Cs2KLuCl6 in No. 225 | ML-HSE06 hybrid DFT | estimated band gap 6.7 eV
Sr2CuNi3Pt10O18 in No. 62 | ML-HSE06 hybrid DFT | estimated band gap 0.4 eV
LaSbTe3 in No. 148 | ML-HSE06 hybrid DFT | estimated band gap 1.5 eV
VAuRuO6 in No. 149 | ML-HSE06 hybrid DFT | estimated band gap 0.3 eV